Machine-learning estimates, not calculations

Within ML-predicted r2SCAN+rVV10, Im-3m W(100) on Fm-3m TiC(100) is found to have a W_sep of 6.16 J m⁻².